formula & space group & method & electron effective mass [m₀] \\
\hline
Cs5K2EuMgSb10 & #26 & ML-r2SCAN+rVV10 & 1.25 \\